Surrogate-model predictions

crystal & theory & ideal work of separation [J m-2] \\
\hline
tetragonal Ba2Nb5O9 (001)/hexagonal Tb (10-10) stack & ML-r²SCAN+rVV10 & 2.5 \\
P4/mmm BaNb7O9(001) on Pm-3m YbIn(100) & ML-r²SCAN+rVV10 & 1.9 \\